- AlGeP (P3m1, trigonal), Fe(P), in the growth regime where the defect forms most readily: ML-r2SCAN with HSE06 band edges (remark: further charges may be stable) midgap formation energy 2.33 eV